* Al3Li3O3SeTe2 (I222), temperature: 300: ML-r2SCAN+rVV10 direction-averaged phonon thermal conductivity of the isotopically pure crystal at 300 K from the Boltzmann transport equation with r2SCAN 5.8 W/(m·K)
* CrGaSi5AsO12 (P42nm), at 300 K: ML-r2SCAN+U phonon thermal conductivity of the isotopically pure crystal 3.8 W/(m·K)
* Ca3OSn (Imma), at 300 K: ML-r2SCAN+rVV10 phonon thermal conductivity of the isotopically pure crystal 4.1 W/(m·K)
* Ge8Te7S (R3m), at 300 K: ML-r2SCAN+rVV10 phonon thermal conductivity of the isotopically pure crystal 2.35 W/(m·K)
* tribarium tungstate (P21/c), at 300 K: ML-r2SCAN+rVV10 phonon thermal conductivity of the isotopically pure crystal 1.04 W/(m·K)
* AgGaLa2Se5 (Cmc21), at 300 K: ML-r2SCAN+rVV10 phonon thermal conductivity of the isotopically pure crystal 0.98 W/(m·K)
* AsBa4In8P7 (P3m1), at 300 K: ML-r2SCAN+rVV10 phonon thermal conductivity of the isotopically pure crystal 4.1 W/(m·K)
* Lu2O15W4 (P21/c): ML-DFT (r2SCAN) direction-averaged phonon thermal conductivity of the isotopically pure crystal at 300 K from the Boltzmann transport equation with r2SCAN 1.36 W/(m·K)